Compound & Symmetry & Case & Method & Remark & Result \\
\hline
a-Ce$_{32}$Si$_{10}$Te$_{46}$Se$_{12}$ (at.%) & - & - & ML-r2SCAN+rVV10 & a learned potential made the glass & E 35 GPa \\
junction between SrZr$_{0.75}$Sn$_{0.25}$O$_3$ and BaSnO$_3$ grown on SrZr$_{0.75}$Sn$_{0.25}$O$_3$(001) & - & - & an ML model of a dielectric-dependent hybrid + spin-orbit coupling & this method failed a lab check & E$_c$(BaSnO$_3$) - E$_c$(SrZr$_{0.75}$Sn$_{0.25}$O$_3$) -3.1 eV \\
rhombohedral Mg$_2$Ni$_9$Sr & R$\bar{3}$m, #166 & - & ML-r2SCAN, from the Fermi surface & - & average unscreened plasma frequency 3.4 eV \\
hexagonal Co$_9$La$_7$ & P$\bar{6}$m2, #187 & - & ML-r2SCAN & - & plasma frequency 1.5 eV \\
amorphous Ir81La11Si8 oxide & - & - & ML-r2SCAN with HSE06's shift & a learned potential made the glass; this method failed a lab check & estimated E$_{Tauc}$ 3.7 eV \\
tetragonal Ba$_2$O$_5$Sc$_2$ & P4/mmm, #123 & - & ML-HSE06 & - & high-frequency relative permittivity 3.9 \\
tetragonal copper(I) tetrathiomolybdate & I$\bar{4}$2m, #121 & (110) slab & ML-r2SCAN+rVV10 & - & E$_{vac}$ − E$_{VBM}$ 5.8 eV \\
tetragonal Cr$_2$GeNi$_9$ & P4/mmm, #123 & (110) slab & ML-r2SCAN & - & vacuum work function 4.5 eV \\
orthorhombic BeCaSb$_2$ & Pnma, #62 & - & ML-r2SCAN+rVV10 & - & ΔE$_f$ -0.5 eV atom⁻¹ \\
monoclinic sodium disilicate & P2$_1$/c, #14 & - & ML-PBEsol & - & rigidity modulus 30 GPa \\
a-Ga$_{33}$Se$_{67}$ (at.%) & - & - & ML-r2SCAN+rVV10 & a learned potential made the glass & formation energy per atom -0.5 eV atom⁻¹ \\
a-Y$_{0.42}$Zr$_{0.28}$Ti$_{0.15}$Si$_{0.15}$O$_{1.172}$N$_{0.412}$ & - & - & ML-r2SCAN+rVV10 & a learned potential made the glass & formation energy per atom -3.1 eV atom⁻¹ \\
Ti4GeSi3 & P21/m & - & ML-r2SCAN & - & ΔE$_f$ -0.8 eV atom⁻¹ \\
junction between BaTiO$_3$ and KTa$_{0.5}$Nb$_{0.5}$O$_3$ grown on BaZrO$_3$(001) & - & - & an ML model of a dielectric-dependent hybrid + spin-orbit coupling & this method failed a lab check & E$_v$(BaTiO$_3$) - E$_v$(KTa$_{0.5}$Nb$_{0.5}$O$_3$) 0.2 eV \\
a-Si$_{25}$As$_{18}$S$_{57}$ (at.%) & - & - & ML-HSE06 & a learned potential made the glass & estimated E$_g$ (without band tails) 3.2 eV \\
junction between GaAsP (P content 6.25%) and GaAsSb (Sb content 12.5%) grown on InP(001) & - & - & ML-HSE06 + spin-orbit coupling & this method failed a lab check & E$_v$(GaAs$_{0.9375}$P$_{0.0625}$) - E$_v$(GaAs$_{0.875}$Sb$_{0.125}$) -0.1 eV \\
amorphous La43Ti35Ta22 oxide & - & - & ML-r2SCAN+rVV10 & a learned potential made the glass & formation energy per atom -3.5 eV atom⁻¹ \\
CuPd (110)/ilmenite-structured ZnTiO$_3$ (10$\bar{1}$4) interface & - & - & ML-r2SCAN+rVV10 with HSE06 band edges & - & n-type barrier height 1.7 eV \\
orthorhombic BNaO$_4$Ti & Pnma, #62 & (101) slab & ML-r2SCAN & - & E$_{vac}$ − E$_{VBM}$ 6.1 eV \\
Na5WSbS8 & I-4 & (101) surface, from the bulk band edges & ML-HSE06 & - & E$_{vac}$ − E$_{VBM}$ 5.8 eV \\
amorphous Sb23Se77 & - & - & ML-r2SCAN+rVV10 & a learned potential made the glass & density 4.9 g/cc \\
orthorhombic K$_3$Na$_9$Nb$_4$O$_{16}$ & Pmn2$_1$, #31 & at T = 300 K & ML-r2SCAN & - & lattice thermal conductivity without isotope scattering 1.1 W/(m K) \\
Pb3O2Br2 & C2/m & - & ML-r2SCAN+rVV10 & - & bulk modulus B$_0$ 26 GPa \\
tetragonal Ca$_6$Ge$_4$LuOs$_4$Sc & P4/mmm, #123 & - & ML-r2SCAN & - & r2SCAN plasma frequency 3.0 eV \\
SrF2 & Fm-3m & O on F's site & ML-DD-RSH-CAM & further charges may be stable & (+1/0) defect level above the top of the valence band 4.5 eV \\
junction between MgSe and GaAs grown on GaAs(001) & - & - & ML-HSE06 + spin-orbit coupling & this method failed a lab check & E$_v$(MgSe) - E$_v$(GaAs) -1.8 eV \\
RbDyO$_2$ (10$\bar{1}$4) grown on GaP (110) & - & - & ML-r2SCAN+rVV10 with HSE06 band edges & 4f levels left out & E$_v$(RbDyO$_2$) - E$_v$(GaP) -1.5 eV \\
I4/mmm Hf3Te2(001) on P21/c As2S3(010) & - & - & ML-r2SCAN+rVV10 with HSE06 band edges & this method failed a lab check & n-type barrier height 0.9 eV \\
orthorhombic AgSe$_2$Y & P2$_1$2$_1$2$_1$, #19 & Sr incorporated on the Ag sublattice & ML-HSE06 & further charges may be stable & (+1/0) defect level above the top of the valence band 2.0 eV \\
cubic Au$_3$Cs$_4$F$_{24}$Na$_2$Rh & Fm$\bar{3}$m, #225 & - & ML-r2SCAN & - & estimated band gap E$_g$ 1.4 eV \\
tetragonal AsCa$_2$Ge$_2$LaRa$_6$S$_{11}$ & P4$_2$/mnm, #136 & neutral S monovacancy, μ_S at the S-rich limit & ML-r2SCAN+rVV10 & - & formation energy E$_f$ 3.3 eV \\
cubic MoTi & Fd$\bar{3}$m, #227 & Ti vacancy (V$_{\mathrm{Ti}}$) diffusion, path: the easiest & ML-r2SCAN on a learned potential's paths & - & migration energy ΔE$_m$ 0.4 eV \\